Machine-learning estimates, not calculations

- TaN(10$\bar{1}$0) [P$\bar{6}$m2]/Cu$_2$CdGeSe$_4$(001) [I$\bar{4}$2m]: surrogate r2SCAN+rVV10 (remark: this method failed a lab check: work of separation) work of interfacial separation 0.63 J/m2
- Ni(100) [Fm$\bar{3}$m]/Rb$_2$PtS$_2$(013) [Immm]: surrogate r2SCAN+rVV10 (remark: this method failed a lab check: work of separation) work of interfacial separation 1.68 J/m2
- Ta$_2$Te$_3$(20$\bar{1}$) [C2/m]/Ni(100) [Fm$\bar{3}$m]: surrogate r2SCAN+rVV10 work of interfacial separation 1.5 J/m2
- La(111) [Fm$\bar{3}$m]/CsH(100) [Fm$\bar{3}$m]: surrogate r2SCAN+rVV10 (remark: this method failed a lab check: work of separation) work of interfacial separation 0.64 J/m2